A machine-learned model estimated all of the following values to approximate the stated functional; they are not calculations or measurements. Some random noise has been added.

The pair binding energy that estimated HSE06 assigns to a pair of adjacent defects in ZnTe comprising H at an interstitial site and the Mn interstitial (remark: all defects neutral) is 2.1 eV.
Q: What is the estimated HSE06 pair binding energy for P on the Sc sublattice with a single Cl interstitial as its nearest neighbour in Sc2O3 (remark: all defects neutral)? A: 5.2 eV.
Here the dopant segregation energy (best interface site relative to the semiconductor interior, negative if the interface is preferred) for a single Nb interstitial placed at the ZrW2-on-Si(111) interface (remark: an idealized interface) is given by estimated r2SCAN as -2.7 eV.
If you need the interfacial work of separation for the V(110)/X1 oxyorthosilicate-type La2SiO5(-101) stack with Cl at a coverage of 1/4 ML between the layers (remark: this method failed a lab check: a work of adhesion's change between two substrates), estimated r2SCAN+rVV10 gives 0.9 J/m².
At the estimated HSE06 level, the binding energy (energy released when two neutral defects form a neutral pair) for substitutional Ba on the Ge site in the first coordination shell of the Mo-on-Ge substitution in germanium is 2.1 eV.
Our estimated HSE06 estimate of the binding energy (separated minus paired, all defects neutral) for one Sn atom in place of a host Si atom adjacent to a single Ta atom replacing Ge in SiGe, ordered as zinc blende (the real alloy is random) is 0.9 eV.
Property: interfacial dopant segregation energy; system: substitutional Ge on the Si site at the boundary between Si(110) and a film of Ta2B (remark: an idealized interface); estimated r2SCAN value: 0.2 eV.
Estimated r2SCAN puts the segregation energy (best interface site versus semiconductor bulk, negative values favour pile-up) for an interstitial Pd atom at the interface of Re (hcp) on SiGe(001) (remark: an idealized interface) at -2.0 eV.
For an interstitial Pd atom adjacent to a single H atom replacing O in θ-Al2O3, the complex binding energy (sum of the two neutral formation energies minus that of the neutral pair) expected from estimated HSE06 is 4.7 eV.
Applied to the P-on-Mo substitution as a nearest neighbour of an extra Pt atom on the monolayer in monolayer MoS2, estimated HSE06 gives the association energy (energy released on pairing, with all species neutral) as 3.86 eV.
Evaluating the dopant segregation energy (best interface site relative to the semiconductor interior, negative if the interface is preferred) for the C interstitial at the interface that Ge(001) forms with IrSn (remark: an idealized interface) with estimated r2SCAN gives -2.3 eV.
Checked the estimated r2SCAN interface segregation energy (referenced to the dopant inside the semiconductor, negative if the best interface site attracts it) for a substitutional Ga atom at the interface of Si(111) with an overlayer of PdGe (remark: an idealized interface) and got about -1.1 eV.
